Estimates, from a fitted model

For each compound: ML-estimated thermal conductivity [W/mK]; ML-estimated characteristic Debye temperature [K]; ML-estimated volume per atom [Å³]; ML-estimated enthalpy of formation from the elements [eV per atom]; ML-estimated melting temperature [K]
Co2GeO5, 7.2, 525, 10.47, -1.6, 1700
Ga2Fe, 3.23, 401, 13.72, -0.16, 1054
K3VSe4, 0.87, 159, 31.2, -1.1, 978
Ca2.88Fe0.09Mn0.03Al2Si2.7C0.3O12, 5.6, 783, 10.45, -3.3, 1841
YbHg2Bi2, 8.4, 121, 28.9, -0.38, 772
BaAsTe3, 0.58, 160, 34.4, -0.8, 991
Y2Se3, 2.59, 246, 27.8, -2.1, 1883
Mg2Nb12As7, 8.0, 358, 17.03, -0.59, 2069